Learned estimates of DFT results for possibly hypothetical materials (not simulated directly):

Crystal	Space group	Method	Sunlight absorbed by an opaque piece [%]
LaCu6Sn4	P-6m2	ML-r²SCAN	33.5
Y₂Rh₄Cu₂Si	Pm3̄m	ML-r²SCAN	44.6
La2Zn2Ga	Immm	ML-r²SCAN	37.9
NbHgBiAsP	R3m	ML-r²SCAN+rVV10	47.4
Ta₂Pd₉Sn	P4/mmm	ML-r²SCAN	40.9
Sr5Mg4Te7Pd14	I4/mmm	ML-r²SCAN	52.1
Nb10V15Sn7Ru2	P42/mmc	ML-r²SCAN	39.4
MgZrRhIr	F-43m	ML-r²SCAN	40.4
V₅W₄Mn	P4/mmm	ML-r²SCAN	36.4
Nb₂MoO₃	P4/mmm	ML-r²SCAN	44.7
LaPdCuGa	R3m	ML-r²SCAN	38.3
RuIr₃Ga₂	Pmc2₁	ML-r²SCAN	36.8
Sr₂Li₃In₄	Fmmm	ML-r²SCAN	36.5
SmFe₄Si₂	P4₂/mnm	ML-r²SCAN	42.5
Zr₁₀Si₃Sb₃	P6̄2m	ML-r²SCAN	46.3
Sc₄NiCu₂Sb	R3̄m	ML-r²SCAN	48.4